Machine-learning estimates, not calculations

- diamond, Cu_C–V_C complex, q = -1: estimated r2SCAN migration barrier 8.03 eV
- ZnTe, 0 state of S_Te + V_Te complex, zinc-blende: ML-predicted HSE06 kinetic barrier to long-range diffusion 2 eV
- ZnO (P63mc), Ti substituting Zn and migrating via a Zn vacancy with charge -2, wurtzite: surrogate r2SCAN kinetic barrier to long-range diffusion 1.34 eV
- bulk hexagonal BN, K interstitial in the +1 charge state: ML-estimated HSE06 diffusion barrier 0.45 eV
- SiGe (F-43m), migration of interstitial Se, ordered zinc-blende, charge -2: ML-r2SCAN kinetic barrier to long-range diffusion 1.25 eV
- ZrSiO4 (I41/amd), N migration by the interstitial mechanism, zircon-type, charge +1: ML-estimated r2SCAN migration barrier 1.84 eV
- YF3 (Pnma), diffusing Sb interstitials, q = +3, orthorhombic: estimated r2SCAN migration barrier 1.6 eV
- LaAlO3 (R-3c), interstitial gallium diffusion, rhombohedral, charge +3: ML-r2SCAN hopping barrier for long-range diffusion 0.89 eV
- α-Al2O3, interstitially diffusing Ta [+3]: estimated r2SCAN migration enthalpy 3.34 eV
- AlAs (F-43m), +2 state of the Ca interstitial, zinc-blende: surrogate r2SCAN migration barrier 1.51 eV
- InGaAs2, +6 state of diffusing W interstitials, ordered zinc-blende: ML-r2SCAN long-range migration barrier 1.93 eV
- CdTe (F-43m), migration of interstitial Ta, zinc-blende, charge +3: ML-estimated HSE06 activation energy for migration 1.29 eV
- HfO2 (Pca21), interstitial As, q = +1, polar orthorhombic: ML-estimated HSE06 diffusion barrier 1.57 eV
- Cu2O (Pn-3m), Zr migration by the interstitial mechanism, cuprite, charge +4: estimated r2SCAN migration energy 1.22 eV
- zinc-blende ZnSe, Mn atom at an interstitial site in the +3 charge state: estimated HSE06 activation energy for migration 0.92 eV
- rock-salt MgO, +2 state of Se_O–V_O pair: ML-predicted r2SCAN hopping barrier for long-range diffusion 2.75 eV